Estimated by a model fitted to DFT

1. Cmcm Nb2B3(010) on F-43m AlP(110): surrogate r2SCAN+rVV10 (remark: this method failed a lab check: work of separation) work per unit area to separate the interface into two free surfaces 2.68 J/m^2
2. hexagonal AlB2(0001)/rhombohedral CaSnF6(11-20) interface: surrogate r2SCAN+rVV10 (remark: this method failed a lab check: work of separation) work per unit area to separate the interface into two free surfaces 1.62 J/m^2
3. P63/mmc Hf(10-10) on Im-3m Cr(100): surrogate r2SCAN+rVV10 work per unit area to separate the interface into two free surfaces 3.25 J/m^2
4. I4/m Ta4N5(100) on Fm-3m NbC(100): surrogate r2SCAN+rVV10 work per unit area to separate the interface into two free surfaces 2.33 J/m^2
5. cubic YB12(110)/rhombohedral RbErO2(10-14) interface: surrogate r2SCAN+rVV10 (remark: this method failed a lab check: work of separation) work per unit area to separate the interface into two free surfaces 1.63 J/m^2
6. monoclinic Mg3P2O8(011)/trigonal GeO2(10-10) interface: surrogate r2SCAN+rVV10 work per unit area to separate the interface into two free surfaces 1.59 J/m^2
7. cubic LaRu2(100)/hexagonal WS2(0001) interface: surrogate r2SCAN+rVV10 (remark: this method failed a lab check: work of separation) work per unit area to separate the interface into two free surfaces 1.4 J/m^2
8. cubic RuAl(100)/orthorhombic K2Se3(010) interface: surrogate r2SCAN+rVV10 (remark: this method failed a lab check: work of separation) work per unit area to separate the interface into two free surfaces 3.26 J/m^2
9. matlockite-type PbBrF(001)/cubic PbSe(110) interface: surrogate r2SCAN+rVV10 work per unit area to separate the interface into two free surfaces 0.33 J/m^2
10. anti-ThCr2Si2-type Gd2BiO2(101)/body-centered cubic K(110) interface: surrogate r2SCAN+rVV10 work per unit area to separate the interface into two free surfaces 0.92 J/m^2
11. orthorhombic CuSe2(101)/rhombohedral Ca2PI(10-14) interface: surrogate r2SCAN+rVV10 (remark: this method failed a lab check: work of separation) work per unit area to separate the interface into two free surfaces 0.82 J/m^2
12. antifluorite Rh2P(110)/hexagonal MgTe(11-20) interface: surrogate r2SCAN+rVV10 (remark: this method failed a lab check: work of separation) work per unit area to separate the interface into two free surfaces 1.09 J/m^2
13. cubic MgAg(100)/B1 LaBi(100) interface: surrogate r2SCAN+rVV10 work per unit area to separate the interface into two free surfaces 1.41 J/m^2
14. face-centered cubic Pd(111)/3C-Ag(111) interface: surrogate r2SCAN+rVV10 work per unit area to separate the interface into two free surfaces 3 J/m^2
15. MgCu2-type YPt2(110)/Mn5Si3-type Ti5Si3(10-11) interface: surrogate r2SCAN+rVV10 work per unit area to separate the interface into two free surfaces 4.04 J/m^2
16. cubic ScAl3(100)/cubic SiC2N4(100) interface: surrogate r2SCAN+rVV10 (remark: this method failed a lab check: work of separation) work per unit area to separate the interface into two free surfaces 1.87 J/m^2